Surrogate-model predictions

## R3m InSe(0001) on Fm-3m K2PdCl6(111)
ML-estimated r²SCAN+rVV10 results
work per unit area to separate the interface into two free surfaces: 0.2 J/m^2

## NbN(10-11) [P-6m2]/ScGe(010) [Cmcm]
ML-estimated r²SCAN+rVV10 results
work per unit area to separate the interface into two free surfaces: 2.6 J/m^2

## BaMgF4(010) [Cmc21]/Sr2Ta2O7(010) [Cmcm]
ML-estimated r²SCAN+rVV10 results
work per unit area to separate the interface into two free surfaces: 1.1 J/m^2

## Ru7B3(10-10) [P63mc]/B(01-12) [R-3m]
ML-estimated r²SCAN+rVV10 results
remark: this method failed a lab check: work of separation
work per unit area to separate the interface into two free surfaces: 4.5 J/m^2